Rough figures, taken from calculations and perturbed at random.

System: indium substituted for germanium or silicon at the interface of Si₀.₇₅Ge₀.₂₅ grown on Si(110) (1.19×10¹⁴ atoms/cm²) (remark: the alloy is an ordered stand-in); functional: approximate r2SCAN meta-GGA; interfacial segregation energy (Si bulk reference): -0.15 eV.
The short answer is that the approximate HSE06 hybrid DFT interfacial segregation energy relative to bulk Si₀.₂₅Ge₀.₇₅ for Zn_Ge or Zn_Si at the Ge/Si₀.₂₅Ge₀.₇₅(001) heterointerface (1.59×10¹⁴ atoms/cm²) (remark: the alloy is an ordered stand-in) is about -0.1 eV.
Approximate HSE06 hybrid DFT | interstitial H adjacent to a Ca atom occupying a Zr lattice site in m-zirconium oxide (remark: the host may rearrange around Ca_Zr(0)) | binding energy (neutral defects, isolated defects minus complex) | 4.2 eV
Question: For interstitial O adjacent to a Ge atom occupying a Si lattice site in 4H-silicon carbide, what is the (2-/0) defect level below the bottom of the conduction band in approximate HSE06 hybrid DFT? Answer: about 0.80 eV.
The approximate r²SCAN+rVV10 with HSE06 band edges data give the n-type barrier height for Ti(0001) on MgO(001) (rock salt structure) as about 1.96 eV.
What does approximate r2SCAN meta-GGA give for the barrier to long-range migration in three dimensions of Br migration by the interstitial mechanism in GaN (P63mc, wurtzite, charge -1)? 1.27 eV.
For Nb on Hf's site next to Y on Hf's site in monoclinic HfO2 (P21/c), the approximate PBE0 binding energy ((Nb_Hf-Y_Hf) (q = -2) formed from Nb_Hf (q = -1) + Y_Hf (q = -1), isolated defects minus complex) is about -0.2 eV.
For diffusion of interstitial Ni in wurtzite beryllia (net charge 0), approximate r2SCAN meta-GGA gives the upper-bound migration barrier for 3D percolation as 1.50 eV.
[approximate PBE0] The binding energy ((Ti_Hf-Y_Zr) (q = 0) formed from Ti_Hf (q = 0) + Y_Zr (q = 0), isolated defects minus complex) for Ti on Hf's site next to Y on Zr's site in HfZrO4 (Pc, an ordered alloy) is 0.10 eV.
The predicted per-defect segregation energy for a Σ3(112) grain boundary in W with F at interstitial site 1, Si at interstitial site 3 and substitutional S at the compressed site, in a 3-fold supercell, using approximate HSE06 (Ansatz, on a learned potential's structure, mesh ang: 32), is -0.72 eV.
With approximate r2SCAN meta-GGA, the interfacial segregation energy relative to bulk In₀.₅Ga₀.₅As for Ge_Al, Ge_Ga or Ge_In at the In₀.₅Al₀.₅As/In₀.₅Ga₀.₅As(001) interface (1.44×10¹⁴ atoms/cm²) is 0.0 eV.
Note that the approximate r2SCAN meta-GGA lowest obtained energy ΔE_min at 4.86 Å defect spacing and charge -2, measured from the closest-pair configuration for a vacancy on the In sublattice adjacent to an Al atom occupying a Zn lattice site in InGaZnO₄ (IGZO) (P2/m, ordered alloy) (remark: Al_Zn–v_In can rearrange into a lower defect) is 0.07 eV.
For a system consisting of B on Ga's site next to In on Ga's site in wurtzite GaN (P63mc), the approximate r2SCAN meta-GGA (0/+) defect level above the top of the valence band is -0.8 eV.
Applied to a B atom occupying a Si lattice site adjacent to an As atom occupying a Si lattice site in α-quartz silicon dioxide, approximate PBE0 gives the (0/+) defect level above the top of the valence band as 1.0 eV.
If you need the barrier to long-range migration in three dimensions for diffusion of Cd-site In via Cd vacancies in zinc-blende cadmium telluride (singly negative), approximate HSE06 hybrid DFT gives about 1.2 eV.
The approximate HSE06 hybrid DFT value of the binding energy (neutral defects, isolated defects minus complex) for a Sn atom occupying a Hf lattice site adjacent to a F atom occupying an O lattice site in m-hafnium dioxide is about 1.3 eV.
Using approximate HSE06 hybrid DFT, we find that the migration energy in the (0 0 1) plane for Mo migration by the interstitial mechanism in SiC (P63mc, 4H, charge 0) (remark: The lowest form's or the saddle's largest moves, in the smaller cell and then in HSE06, add up to over 0.8 Å, so HSE06's value is less sure; If the spin changes on the way, to 2 unpaired electrons, the barrier in r2SCAN could be as low as 3.34 eV) is 4.05 eV.
